A fitted model's guesses for known or invented materials

We ran ML-r²SCAN on NbB on BP(110) and found that its interface energy is 2.22 J m⁻².